At the ML-DFT-r2SCAN level, a pair of Ga_P and P_Ga antisite defects in GaP (F-43m) (charge: 0) shows a formation energy of a pair of neighbouring anti-site defects of 3.12 eV.
According to ML-DFT-r2SCAN, CaBa2BN3 (P4/mmm) (remark: without LO-TO splitting) has a highest optical phonon frequency at Γ of 1667 cm⁻¹.
At the ML-DFT-r2SCAN level, C4H10INO (P21/c) shows a clamped-ion dielectric permittivity ε(∞) of 2.69.
At the ML-DFT-r2SCAN level, Sr6RuRh2Co (R3) shows an E_f of 0.01 eV atom⁻¹.
According to ML-r2SCAN+rVV10 with HSE06 band edges, 1L-WSe2/Cr(110) (remark: this method failed a lab check) has an Ec − EF at the interface of 0.79 eV.
At the ML-r2SCAN+rVV10 level, non-crystalline In22Sn25Se53 (remark: a learned potential made the glass) shows a Young's modulus (Y) of 30.1 GPa.
At the ML-DFT-r2SCAN level, the (105) surface of Pt4Co (I4/mmm) shows a surface energy of 1.77 J m-2.
According to an ML model of a dielectric-dependent hybrid + spin-orbit coupling, β-Al1.25In0.25Ga0.5O3/β-(In0.125Ga0.875)2O3 grown on β-Al0.5Ga1.5O3(010) (remark: this method failed a lab check) has a conduction band discontinuity ΔEc (positive if higher in β-In0.25Ga1.75O3) of -1.01 eV.
According to ML-DFT-r2SCAN, Sn2Ni3Sb (P6/mmm) has an unscreened plasma frequency of 5.64 eV.
According to ML-DFT-r2SCAN, Bi3Sn2Fe18TiSc5 (Fmm2) has an E_f of -0.10 eV atom⁻¹.
At the ML-DFT-r2SCAN level, the (010) surface of Ir8PrP2 (C2/m) shows a work function of 4.57 eV.
According to ML-r2SCAN on a learned potential's paths, interstitial germanium (Ge(i)) diffusion in Al2Ge3O9 (P321) (ion charge: 4, path: the easiest) has an Em of 1.16 eV.
According to ML-DFT-r2SCAN, Ta2Cs2GeO8 (R3) has a clamped-ion dielectric permittivity ε(∞) of 3.09.
At the ML-DFT-r2SCAN level, the (20-3) surface of Ca3Ir4Al7 (C2/m) shows a surface energy of 1.28 J m-2.
At the ML-r2SCAN+rVV10 level, YCs2Sb4P2O14F15 (P1) shows an E_f of -2.38 eV atom⁻¹.
At the ML model of a dielectric-dependent hybrid + spin-orbit coupling level, β-Al0.25In0.25Ga1.5O3/β-AlGaO3 grown on β-Al0.5Ga1.5O3(010) (remark: this method failed a lab check) shows a conduction band discontinuity ΔEc (positive if higher in β-AlGaO3) of 1.16 eV.